Formula & Space group & System & Functional & Remark & Result \\
\hline
cubic MgO (100) grown on tetragonal Nb₅Se₄ (110) & - & - & ML-r²SCAN+rVV10 & this method failed a lab check & work of separation 0.68 J/m² \\
a-Ca₁₅P₂₁W₅₄Zr₁₀ & - & - & ML-DFT (r2SCAN) & a learned potential made the glass & formation energy -0.05 eV/atom \\
amorphous SiO2/HfO2 with an oxide layer of 75% Pm and 25% Eu & - & - & ML-DFT (r2SCAN) & a learned potential made the glass; this method failed a lab check; the HfO2 is largely crystalline & threshold shift -0.519 V \\
CuBe2AlO4 & P-3m1 & - & ML-r²SCAN+U & - & shear modulus 117 GPa \\
Na5AuSe4 & Pmn21 & (230) surface & ML-r²SCAN+rVV10 & - & surface energy 0.40 J/m2 \\
LuNb electrode on a-Al₂O₃ & - & - & ML-DFT (r2SCAN) & a learned potential made the glass; this method failed a lab check & effective work function 3.41 eV \\
BL KHg₅Cl₁₁ & - & - & ML-r²SCAN+rVV10 & this method failed a lab check & work of separation 0.371 J/m² \\
Li4UO5 & I4/m & N on O's site & ML-hybrid DFT (HSE06) & further charges may be stable & transition level above valence band (0/-1) 1.64 eV \\